Surrogate-model predictions

## TmTl(110)/SrSe(100)
surrogate r²SCAN+rVV10 results
remark: this method failed a lab check: work of separation
work per unit area to separate the interface into two free surfaces: 0.78 J/m2

## PtSn2(110)/ThIr5(0001)
surrogate r²SCAN+rVV10 results
work per unit area to separate the interface into two free surfaces: 3.28 J/m2

## P6/mmm YSi2(10-10) on Cmcm NiB(111)
surrogate r²SCAN+rVV10 results
work per unit area to separate the interface into two free surfaces: 2.2 J/m2

## TaB2(0001)/Pt6Si5(001)
surrogate r²SCAN+rVV10 results
work per unit area to separate the interface into two free surfaces: 4.59 J/m2

## Fm-3m YH2(111) on P6/mmm TiB2(0001)
surrogate r²SCAN+rVV10 results
work per unit area to separate the interface into two free surfaces: 3.18 J/m2

## Cu3VSe4(100)/Ca3Ti2O7(100)
surrogate r²SCAN+rVV10 results
work per unit area to separate the interface into two free surfaces: 0.99 J/m2

## SrS(100)/NaCl(100)
surrogate r²SCAN+rVV10 results
work per unit area to separate the interface into two free surfaces: 0.31 J/m2

## YSi(111)/Rh(100)
surrogate r²SCAN+rVV10 results
work per unit area to separate the interface into two free surfaces: 4.21 J/m2

## LiCl(100)/Te(10-10)
surrogate r²SCAN+rVV10 results
work per unit area to separate the interface into two free surfaces: 0.22 J/m2

## P-3m1 Ni2In3(10-10) on Im-3m Na(100)
surrogate r²SCAN+rVV10 results
work per unit area to separate the interface into two free surfaces: 1.43 J/m2

## R-3m Sr2NBr(0001) on I41/amd YPO4(100)
surrogate r²SCAN+rVV10 results
work per unit area to separate the interface into two free surfaces: 0.27 J/m2

## YB2(11-20)/Li2AgSb(110)
surrogate r²SCAN+rVV10 results
remark: this method failed a lab check: work of separation
work per unit area to separate the interface into two free surfaces: 1.63 J/m2

## Im-3m Cr(110) on I-42d CuGaSe2(101)
surrogate r²SCAN+rVV10 results
remark: this method failed a lab check: work of separation
work per unit area to separate the interface into two free surfaces: 2.05 J/m2

## film of Re(0001) on CuAl2-structured Ni2B(101)
surrogate r²SCAN+rVV10 results
remark: this method has passed no lab check, and failed one on pairs that react
reversible work per unit area to separate the interface into two free surfaces: 5.17 J/m2

## ZnRh2O4(111)/Ba5Nb4O15(0001)
surrogate r²SCAN+rVV10 results
work per unit area to separate the interface into two free surfaces: 1.98 J/m2

## cubic GaN(110)/TlSbTe2(10-14)
surrogate r²SCAN+rVV10 results
work per unit area to separate the interface into two free surfaces: 1.05 J/m2

## Ta2Si(101)/Ba2HfS4(001)
surrogate r²SCAN+rVV10 results
remark: this method failed a lab check: work of separation
work per unit area to separate the interface into two free surfaces: 1.4 J/m2

## NbAs(001)/ThIr5(10-10)
surrogate r²SCAN+rVV10 results
work per unit area to separate the interface into two free surfaces: 5.42 J/m2

## Ce(001) on Ca-ended CaZrO3(010) (orthorhombic perovskite structure)
surrogate r²SCAN+rVV10 results
remark: this method failed a lab check: a work of adhesion's change between two substrates
reversible work per unit area to separate the interface into two free surfaces: 1.36 J/m2

## TiAl3(101)/Ru7B3(11-20)
surrogate r²SCAN+rVV10 results
work per unit area to separate the interface into two free surfaces: 4.86 J/m2

## LaRh(010)/Ca3SnO(110)
surrogate r²SCAN+rVV10 results
remark: this method failed a lab check: work of separation
work per unit area to separate the interface into two free surfaces: 0.9 J/m2

## Fm-3m PrH2(110) on P4/nmm ZrS(001)
surrogate r²SCAN+rVV10 results
work per unit area to separate the interface into two free surfaces: 0.94 J/m2

## HoHg(110)/YVO4(110)
surrogate r²SCAN+rVV10 results
remark: this method failed a lab check: work of separation
work per unit area to separate the interface into two free surfaces: 1.63 J/m2

## TaGe2(0001)/Ba4As2O(101)
surrogate r²SCAN+rVV10 results
remark: this method failed a lab check: work of separation
work per unit area to separate the interface into two free surfaces: 1.18 J/m2

## K2O(111)/BeTe(111)B
surrogate r²SCAN+rVV10 results
work per unit area to separate the interface into two free surfaces: 1.29 J/m2

## TiSb2(112)/LaRu2(111)
surrogate r²SCAN+rVV10 results
work per unit area to separate the interface into two free surfaces: 2.82 J/m2

## Ru4Si3(001)/MnPd(110)
surrogate r²SCAN+rVV10 results
work per unit area to separate the interface into two free surfaces: 3.41 J/m2

## ScB12(111)/Tc(10-10)
surrogate r²SCAN+rVV10 results
work per unit area to separate the interface into two free surfaces: 5.86 J/m2

## PdHg(101)/RbTmO2(10-14)
surrogate r²SCAN+rVV10 results
remark: this method failed a lab check: work of separation
work per unit area to separate the interface into two free surfaces: 0.66 J/m2

## Pd5B2(100)/Ti(10-10)
surrogate r²SCAN+rVV10 results
work per unit area to separate the interface into two free surfaces: 4.45 J/m2

## P63mc BeO(0001)B on R-3m KLaTe2(0001)
surrogate r²SCAN+rVV10 results
work per unit area to separate the interface into two free surfaces: 0.43 J/m2

## R-3 Mo3Te4(10-11) on P6/mmm AlB2(0001)
surrogate r²SCAN+rVV10 results
work per unit area to separate the interface into two free surfaces: 1 J/m2